ML estimates (not simulated directly).

| Formula | Symmetry | System | Theory | Remark | Result |
|---|---|---|---|---|---|
| CsLuZnTe₃ | Cmcm | - | ML-r²SCAN+rVV10 and r²SCAN | - | polaron-renormalised hole mass 0.54 mₑ |
| KPt₂In₅ | Immm | - | ML-r2SCAN meta-GGA | - | DOS at EF 0.314 per eV per atom |
| TaMn₁₂Fe₄W₇ | R-3m | - | ML-r²SCAN+rVV10 | - | energy of cohesion 5.33 eV/atom |
| SnMg₆S₈ | P-4c2 | - | ML-r2SCAN meta-GGA | - | predicted minimum direct band gap with spin-orbit coupling 2.52 eV |
| Zr₂InN (0001)/In (101) interface | - | - | ML-r²SCAN+rVV10 | - | ΔΦ (Zr₂InN relative to In) 0.59 eV |
| CaMgP₂O₇ | P-1 | Cl dopant on an O site, in the growth limit that most favours this defect | ML-r²SCAN with HSE06 band edges | further charges may be stable | E_form at the VBM (q = 0) 3.47 eV |
| ReIrS₄ | P-1 | - | ML-r²SCAN+rVV10 shifted to the HSE06 gap | - | direct absorption onset at α = 1 μm⁻¹ 1.78 eV |
| YAlF₆ | Fm-3m | - | ML-r2SCAN meta-GGA | - | net spin moment 0.000 μ_B/atom |